Machine-learning estimates, not calculations

We ran ML-predicted HSE06 on the Be_Hf-C_O pair in monoclinic HfO2 in P21/c and found that its reaction energy gain for Be_Hf(-2) + C_O(+4) → Be_Hf–C_O(+2) is 4.79 eV. When the Li_Zr-Y_Zr pair in HfZrO4 in Pc (an ordered alloy) is calculated with ML-HSE06, the energy gain upon Li_Zr(0) + Y_Zr(0) → Li_Zr–Y_Zr(0) is 1.13 eV. When B-site La with an adjacent B vacancy in charge state -3 in BN (zinc-blende) is calculated with ML-r2SCAN, the migration barrier is 4.01 eV. When Ta migration by the vacancy mechanism in In2O3 in Ia-3 (bixbyite, on In's site, paired with a vacancy of In, charge -2) is calculated with surrogate HSE06, the hopping barrier for long-range diffusion is 2.93 eV.